Surrogate-model predictions

compound	method	remark	work of separation [J/m²]
PbF$_2$ (110) [Fm$\bar{3}$m] deposited on SrP (10$\bar{1}$0) [P$\bar{6}$2m]	estimated r²SCAN+rVV10	-	1.51
P-6m2 NbN(10-11) on R-3m MgCN2(01-12)	estimated r²SCAN+rVV10	this method failed a lab check: work of separation	1.48
TaN (10$\bar{1}$1) [P$\bar{6}$m2] deposited on PdCoO$_2$ (01$\bar{1}$2) [R$\bar{3}$m]	estimated r²SCAN+rVV10	-	3.9
Pm-3m YPd3(111) on Fm-3m Ca(111)	estimated r²SCAN+rVV10	-	2.21
ScNi$_2$ (100) [Fd$\bar{3}$m] deposited on Ta$_2$Si (101) [I4/mcm]	estimated r²SCAN+rVV10	-	4.07
P63/mmc Ta4AlC3(0001) on Pm-3m TaIr3(111)	estimated r²SCAN+rVV10	-	5.69
P-6m2 WN(10-12) on Pm-3m CuAu3(111)	estimated r²SCAN+rVV10	-	3.6
LaSe (100) [Fm$\bar{3}$m] deposited on ThRh$_3$ (111) [Pm$\bar{3}$m]	estimated r²SCAN+rVV10	-	2.19
V$_2$B$_3$ (010) [Cmcm] deposited on RuGe (100) [P2$_1$3]	estimated r²SCAN+rVV10	this method failed a lab check: work of separation	4.14
SrZrO$_3$ (101) [Pnma] deposited on Rb$_2$Se$_3$ (010) [Cmc2$_1$]	estimated r²SCAN+rVV10	-	0.82
P4/mmm MnPt(110) on Fd-3m YPt2(110)	estimated r²SCAN+rVV10	-	3.3
I4/mcm W5Si3(110) on Pm-3m ThRh3(110)	estimated r²SCAN+rVV10	-	4.98